Estimated by a model fitted to DFT

estimated r²SCAN run on polar orthorhombic hafnium(IV) oxide in Pca21, orthorhombic, interstitial cobalt (Co_i) diffusion, 1+ charge state finished: migration barrier = 1.95 eV